Estimated by a model fitted to DFT

According to estimated HSE06, the Mn–Ag complex (Mn<sub>i</sub>–Ag<sub>Si</sub>) in diamond cubic Si (remark: shallow levels aren't counted) has a transition level ε(+2/+1) measured from the VBM of 0.09 eV.
According to estimated HSE06, the F–Si complex (F<sub>i</sub>–Si<sub>Hf</sub>) in ordered Hf<sub>0.5</sub>Zr<sub>0.5</sub>O<sub>2</sub> (Pc, #7) (atomically ordered alloy) (remark: shallow levels aren't counted) has a transition level ε(0/-1) measured from the VBM of 1.3 eV.